Q: What does ML-r2SCAN give for strontium hexafluorotitanate (SrTiF6) (#166)?
A: The formation energy is -3.90 eV per atom.

Q: What does ML-r²SCAN+rVV10 give for a film of CuAu(101) on Si-terminated A15-structured Mo3Si(110) (remark: this method failed a lab check)?
A: The work of separation is 2.78 J/m^2.

Q: What does ML-r²SCAN with HSE06's shift give for amorphous La49Ti26Nb25 oxide (remark: a learned potential made the glass; this method failed a lab check)?
A: The estimated Tauc optical gap is 4.56 eV.

Q: What does ML-r2SCAN give for TaAl2GaC2 (#12)?
A: The electrical resistivity at 300 K is 26.2 μΩ·cm.

Task: estimate the ML-r²SCAN+rVV10 result for Mn3Cu6Ge3Te9Se2S (#8) (at 300 K).
Answer: lattice thermal conductivity κl in the absence of isotopic disorder 3.22 W/(m·K)

Task: estimate the ML-r2SCAN result for Nb6AlPt10Rh3 (#87).
Answer: formation energy -0.72 eV per atom

Task: estimate the ML-HSE06 result for ZnPdIr2O6 (#65).
Answer: estimated band gap 0.00 eV

Q: What does ML-r²SCAN+rVV10 give for amorphous gallium-silicon-tellurium-selenium (21 at.% Ga, 32 at.% Si, 18 at.% Te and 29 at.% Se) (remark: a learned potential made the glass)?
A: The tensile modulus is 40.1 GPa.

Task: estimate the ML-r2SCAN result for cesium tetrafluoroaurate (CsAuF4) (#71).
Answer: ε(0) 4.96

Q: What does an ML model of a learned potential give for amorphous silicon-arsenic-tellurium (28 at.% Si, 10 at.% As and 62 at.% Te)?
A: The dens. is 4.45 g/cm³.

Q: What does ML-HSE06 give for RbYMnWO6 (#4)?
A: The estimated band gap is 3.47 eV.

Task: estimate the ML-r2SCAN result for an amorphous SiO2–HfO2 dielectric stack incorporating a layer of Sr–Zr–O with cation fractions of 50% Sr and 50% Zr (remark: a learned potential made the glass; this method failed a lab check; the HfO2 is largely crystalline).
Answer: Vth shift -0.695 V

Q: What does ML-r²SCAN with HSE06 band edges give for NiB on InGaP2(110) (remark: this method failed a lab check)?
A: The n-SBH is 0.80 eV.

Q: What does ML-r²SCAN+rVV10 with HSE06 band edges give for cubic YSe(100) on top of cubic NaBr(100) (remark: this method failed a lab check)?
A: The n-SBH is 0.46 eV.

Q: What does ML-r²SCAN+rVV10 give for a-Al25.4Si9.3Hf7.6O28.8N28.8 (remark: a learned potential made the glass)?
A: The tensile modulus is 180 GPa.

Q: What does ML-r2SCAN give for Li2Au3Sn5 (R32)?
A: The formation energy is -0.25 eV per atom.

Q: What does ML-r²SCAN+U give for Ca2CoWO6 (#2)?
A: The electron effective mass is 2.9 mₑ.

Task: estimate the ML-r2SCAN result for BaSr2Co2C6 (#39).
Answer: ε(0) 18.7

Task: estimate the ML-r2SCAN result for a-Ti18.2Si14.4Ta2.5O51.9N13 (remark: a learned potential made the glass).
Answer: form. energy -2.52 eV per atom

Q: What does ML-r²SCAN+rVV10 with HSE06 band edges give for hexagonal Mg(10-10) on top of α-SrTa2O6(001) (remark: this method failed a lab check)?
A: The n-SBH is 0.16 eV.

Task: estimate the ML-HSE06 result for Ba7Ge3Bi2F34 (Cm).
Answer: ε_inf 2.36

Task: estimate the ML-r²SCAN with HSE06 band edges result for a Se-for-P substitution in cadmium tetraphosphide (CdP4) (#14) (in the growth that favours it most) (remark: further charges may be stable).
Answer: E_form (EF at midgap) 1.32 eV

Task: estimate the ML-r²SCAN+rVV10 with HSE06 band edges result for interstitial H in Nb3At2Br6Cl4 (Immm) (remark: further charges may be stable).
Answer: E(+1/0) - E_VBM 0.76 eV

Q: What does ML-r²SCAN+rVV10 give for bilayer MnTeSe (remark: this method failed a lab check)?
A: The work of separation is 0.369 J/m^2.

Q: What does ML-r2SCAN give for RhGa on ZnS(110)?
A: The interfacial energy is 1.27 J/m^2.

Q: What does ML-r²SCAN+rVV10 give for Nb(110) on VN(110) (rock salt structure) (remark: this method failed a lab check)?
A: The work of separation is 4.39 J/m^2.

Q: What does ML-r²SCAN+D3 give for amorphous Ga17Si10Se73 (remark: a learned potential made the glass)?
A: The estimated energy gap excluding band tails is 1.54 eV.

Q: What does an ML model of a dielectric-dependent hybrid + spin-orbit coupling give for the BiGaO3/Pb0.5Ba0.5SnO3 interface, (001) orientation, at the in-plane lattice constant of PrScO3 (remark: this method failed a lab check)?
A: The electron barrier from BiGaO3 into Ba0.5Pb0.5SnO3 is -0.61 eV.

Q: What does an ML model of a dielectric-dependent hybrid + spin-orbit coupling give for β-Al1.25Ga0.75O3/β-Al0.5In0.25Ga1.25O3 on β-Al0.25Ga1.75O3(010) (remark: this method failed a lab check)?
A: The hole barrier from β-Al1.25Ga0.75O3 into β-Al0.5In0.25Ga1.25O3 is -0.17 eV.

Task: estimate the ML-r²SCAN with HSE06's shift result for amorphous Si94Hf6 oxynitride with 28% N (remark: a learned potential made the glass; this method failed a lab check).
Answer: estimated Tauc optical gap 4.91 eV

Q: What does ML-r²SCAN+rVV10 give for the MoS4O14 (11-2) surface (#14)?
A: The specific surface energy is 0.29 J/m^2.

Task: estimate the ML-r2SCAN result for amorphous Hf49Y35Sr16 oxide (remark: a learned potential made the glass).
Answer: total dielectric constant (electronic + ionic) 17.8